| Crystal | Theory | Remark | Unrelaxed W_sep [J m-2] |
|---|---|---|---|
| CrPb3 in contact with a-ZrO2, with 7 O/nm² at the interface | ML-r²SCAN | a learned potential made the glass | 2.5 |
| Pb3Ba in contact with a-HfSiO4 | ML-r²SCAN | a learned potential made the glass | 1.2 |
| crystalline HfFeN2 in contact with a-ZrO2, with 4.5 O/nm² at the interface | ML-r²SCAN | a learned potential made the glass | 4.6 |
| crystalline MoW in contact with a-Al2O3 | ML-r²SCAN | a learned potential made the glass | 2.2 |
| ZrMg in contact with a-ZrO2 | ML-r²SCAN | a learned potential made the glass | 2.6 |
| crystalline Pd3Ir in contact with a-Al2O3, with 7 O/nm² at the interface | ML-r²SCAN | a learned potential made the glass | 1.5 |
| crystalline Os3SnC4 in contact with a-Al2O3, with 4.5 O/nm² at the interface | ML-r²SCAN | a learned potential made the glass | 2.1 |
| ReZn in contact with a-SiO2 | ML-r²SCAN | a learned potential made the glass | 0.4 |